Properties predicted by machine learning for known or invented materials (not first-principles results).

1. Be2TeO (P-4m2, #115): ML-r²SCAN+rVV10 direction-averaged coefficient of linear thermal expansion (CLTE) at 300 K 8.1 ppm/°C
2. BaAg6Sn2(010) slab (P1, #1): ML-RPBE adsorption energy of atomic hydrogen at the GGA-RPBE level 0.09 eV
3. NaF (sodium fluoride) (P63/mmc, #194): ML-r2SCAN meta-GGA ion-clamped dielectric constant 1.86
4. PbTeS (Cmcm, #63): ML-PBEsol + spin-orbit coupling intrinsic resistivity at 300 K 62 micro-ohm cm